crystal; symmetry; system; theory; remark; result
amorphous Si91H9 at 2.293 g/cm³; -; -; ML-r2SCAN; a learned potential made the glass; total dielectric constant (electronic + ionic) 16.0
InCdSbTe; R3m; Hᵢ center; ML-HSE06; further charges may be stable; E(+1/0) - E_VBM 0.82 eV
Ir₃Cr₅Zn₃Ti₄; Amm2; -; ML-r2SCAN; -; estimated E_g 0.00 eV
Gd7InPb4O20; C2/m; (131) surface; an ML model of the study of adsorption in HSE06+D4 (starting from r²SCAN's structures); -; adsorption energy of hydrogen from HSE06 with the D4 dispersion correction -1.90 eV
ZnSr₄O₅; P3̄m1; -; ML-r2SCAN; -; estimated E_g 2.96 eV
junction between In₀.₅Al₀.₃₁₂₅Ga₀.₁₈₇₅As and AlSb, coherently strained to (001)-oriented InP; -; -; ML-HSE06 + spin-orbit coupling; this method failed a lab check; valence band lineup (In₀.₅Al₀.₃₁₂₅Ga₀.₁₈₇₅As measured from AlSb) -0.63 eV
Er2Ni3Ge5; C2/c; -; ML-r2SCAN; -; modulus of elasticity in shear 58 GPa
Sc₂ZnO₄ (011) surface; Pnma; -; ML-r2SCAN; -; ionization potential (IP) 6.19 eV
Bi₂Cr₅NaIO₂₁; P2₁/c; -; ML-HSE06; -; estimated E_g 3.12 eV
monolayer TiS3 on Zn(0001); -; -; ML-r²SCAN+rVV10; -; unrelaxed work of adhesion 0.50 J/m²
junction between LaAlO₃ and CaTiO₃, coherently strained to (001)-oriented PrScO₃; -; -; an ML model of a dielectric-dependent hybrid + spin-orbit coupling; this method failed a lab check; conduction band lineup (CaTiO₃ measured from LaAlO₃) -1.43 eV
Lu₃Au electrode on amorphous Al₂O₃; -; -; ML-r2SCAN; a learned potential made the glass; unrelaxed W_sep 3.79 J/m²